bilayer Zr$_5$P$_2$Te$_4$ was studied in ML-r2SCAN+rVV10 (remark: this method failed a lab check), where its work of separation equals 0.381 J/m².